{"formula": "MgY on InP(001)", "xc": "ML-r2SCAN", "interface energy [J/m²]": -2.05}
{"formula": "TiPdGe/Ga2AsSb(110) contact", "xc": "ML-r2SCAN", "interface energy [J/m²]": 0.73}
{"formula": "Fe3Ge/GaN(10-10) contact", "xc": "ML-r2SCAN", "interface energy [J/m²]": 2.66}
{"formula": "AuPb3/6H-SiC(0001) contact", "xc": "ML-r2SCAN", "interface energy [J/m²]": 1.80}
{"formula": "AuZn on c-BN(001)", "xc": "ML-r2SCAN", "interface energy [J/m²]": 4.63}
{"formula": "HfN/GaSb(001) contact", "xc": "ML-r2SCAN", "interface energy [J/m²]": 1.10}
{"formula": "MoNi4 on CdZnTe2(001)", "xc": "ML-r2SCAN", "interface energy [J/m²]": 1.13}
{"formula": "Er on c-BN(001)", "xc": "ML-r2SCAN", "interface energy [J/m²]": 0.73}
{"formula": "Mg2Cu/GaN(000-1) contact", "xc": "ML-r2SCAN", "interface energy [J/m²]": 0.84}
{"formula": "TiAl on SiGe(110)", "xc": "ML-r2SCAN", "interface energy [J/m²]": 0.36}
{"formula": "YGa2/Cd2SeTe(110) contact", "xc": "ML-r2SCAN", "interface energy [J/m²]": -0.05}
{"formula": "NiBi2/AlGaN2(10-10) contact", "xc": "ML-r2SCAN", "interface energy [J/m²]": 1.80}
{"formula": "ScNiGa2 on CdZnTe2(110)", "xc": "ML-r2SCAN", "interface energy [J/m²]": 0.51}
{"formula": "Fe5Si3 on Si(001), with segregated Te", "xc": "ML-r2SCAN", "interface energy [J/m²]": 1.77}
{"formula": "LaPt2/CdTe(001) contact", "xc": "ML-r2SCAN", "interface energy [J/m²]": 0.01}
{"formula": "TiPdGe on Ge(111)", "xc": "ML-r2SCAN", "interface energy [J/m²]": 0.84}
{"formula": "Cr3Ge/InGaP2(001) contact", "xc": "ML-r2SCAN", "interface energy [J/m²]": 1.32}
{"formula": "WGe2 on 6H-SiC(0001)", "xc": "ML-r2SCAN", "interface energy [J/m²]": 2.06}
{"formula": "Yb/GaN(000-1) contact", "xc": "ML-r2SCAN", "interface energy [J/m²]": -0.03}
{"formula": "Y/c-BN(001) contact", "xc": "ML-r2SCAN", "interface energy [J/m²]": 0.93}
{"formula": "HfRu/InAlAs2(001) contact", "xc": "ML-r2SCAN", "interface energy [J/m²]": 0.99}
{"formula": "Ru2B3 on diamond(001)", "xc": "ML-r2SCAN", "interface energy [J/m²]": 3.94}
{"formula": "Ti2Ga on InAlP2(110)", "xc": "ML-r2SCAN", "interface energy [J/m²]": 0.12}
{"formula": "NiP3/AlN(0001) contact", "xc": "ML-r2SCAN", "interface energy [J/m²]": 2.02}
{"formula": "BeCu/Si(001) contact, with segregated Te", "xc": "ML-r2SCAN", "interface energy [J/m²]": 1.29}
{"formula": "V5Si3/SiGe(110) contact", "xc": "ML-r2SCAN", "interface energy [J/m²]": 1.60}
{"formula": "Ni2In3/β-Ga2O3(-201) contact", "xc": "ML-r2SCAN", "interface energy [J/m²]": 1.17}
{"formula": "LaZn4/4H-SiC(0001) contact", "xc": "ML-r2SCAN", "interface energy [J/m²]": 1.73}
{"formula": "TiSi on N-terminated diamond(001)", "xc": "ML-r2SCAN", "interface energy [J/m²]": 1.85}
{"formula": "VNi2 on Si(001), with segregated Li", "xc": "ML-r2SCAN", "interface energy [J/m²]": -0.11}
{"formula": "Sc3CoC4/H-terminated diamond(111) contact", "xc": "ML-r2SCAN", "interface energy [J/m²]": 0.41}
{"formula": "ErBi on InAlAs2(001)", "xc": "ML-r2SCAN", "interface energy [J/m²]": -0.08}